Machine-learning estimates, not calculations

compound  space group  system  theory  remark  result
rock-salt zirconium(III) nitride  -  vacancy-assisted diffusion of substitutional Ca on N sites  ML-r2SCAN  -  migration barrier 3.77 eV
2H-molybdenum(IV) sulfide  P6_3/mmc  defect pair of the S vacancy and the Ni interstitial  ML-predicted HSE06  shallow levels aren't counted  transition level above valence band (+1/0) 0.21 eV
gallium monoarsenide  -  defect pair of an As-on-Ga antisite and a substitutional Ti impurity at the Ga site  ML-predicted HSE06  -  binding energy (positive if they attract) (Fermi level at the valence band's top) -0.54 eV
4H-SiC  P63mc  Bi on C's site next to interstitial Fe  ML-HSE06  shallow levels aren't counted  transition level above valence band (0/-1) 2.64 eV